The numbers that follow are not calculations or measurements: all are machine-learned estimates of what the specified method would give. Some random noise has been added.

Based on surrogate HSE06, the total complex binding energy (summed formation energies of the neutral constituents minus that of the neutral cluster) for a vacancy whose nearest neighbours include two In and one S in α-Ge is estimated at 4.2 eV.
The binding energy (positive if they attract) (between neutral defects) for a Cd dopant on a Ge site adjacent to a Li dopant on a Ge site in zincblende SiGe (F-43m, compositionally ordered alloy), according to surrogate HSE06, is about 2.1 eV.
Question: For a vanadium substitutional neighboring a Sc substitutional in Si-I, what is the association energy (energy released on pairing) for neutral defects in surrogate HSE06? Answer: about 3.5 eV.
As for interstitial C next to interstitial Ta in diamond-cubic Ge (Fd-3m), the binding energy (positive if they attract) (between neutral defects) with surrogate HSE06 comes out at 2.1 eV.
What does surrogate HSE06 give for the neutral-interstitial binding energy of the Au_i defect bound to the GeV cluster in diamond cubic Si (Fd-3m)? 5.77 eV.
For the interstitial trapping energy for a monovacancy with one As substituted in its first shell in α-Ge with Ta at an interstitial site attached (remark: all defects neutral), the surrogate HSE06 value is 2.9 eV.
For reference, the surrogate HSE06 pairing energy (neutral defects, energy cost of separating the pair) for Sn on Ge's site next to interstitial Ta in zinc-blende SiGe (F-43m, an ordered alloy) is 0.5 eV.
The surrogate HSE06 value of the binding energy (positive if they attract) (between neutral defects) for Si-site Br complexed with Ru in an interstitial position in zincblende SiGe (F-43m, no. 216, atomically ordered alloy) is 1.8 eV.
The surrogate HSE06 value of the complex binding energy (neutral defects, positive if bound) for the Al interstitial complexed with vanadium incorporated on the Si sublattice in zinc-blende SiGe (F-43m, cubic, an ordered alloy) is about 1.8 eV.
If you need the association energy for neutral defects (energy released on pairing) for the (Hf_{Ge} + Mo_{i}) complex in diamond-cubic Ge, surrogate HSE06 gives 1.6 eV.
Going by surrogate HSE06, the complex binding energy (neutral pair from neutral constituents, positive = bound) for the H-Hf pair (H_{Ge}–Hf_{Ge}) in zinc-blende Si₀.₅Ge₀.₅ (ordered alloy) should be 1.70 eV.
